Estimates, from a fitted model

# ML-estimated bulk modulus [gigapascals]; ML-estimated melting point [K]; ML-estimated formation enthalpy [eV per atom]
B1 In2 Mg1 S7 Tl3 is 29.3 936 -0.71
intermetallic BaSnPt is 69 1551 -0.9
F2 is 4.01 78.0 -0.22
Cl3 In5 O10 Te2 is 49.6 1305 -1.6
Ti4CoIr2 is 201 1800 -0.66
intermetallic ScZnCu4 (F-43m) is 118 1180 -0.25
As6 C1 Si4 Tb2 is 66 1372 -0.51
Ca1 Mo2 O9 Te1 is 55 1104 -2.1
RhTeGaSe2 is 53 1164 -0.56
FeCO3F is 60 958 -1.8
intermetallic CeRhAl2 is 99 1600 -0.8
I1 La1 S1 is 37.2 1548 -2.2
Bi1 Na1 S6 Si2 is 30.6 1032 -0.76
Ni(BrO3)2 is 32.0 678 -0.25
cadmium gallium tin telluride CdGa2Sn3Te7 is 32.1 864 -0.37
Li2TaSiO5 is 102 1714 -3.0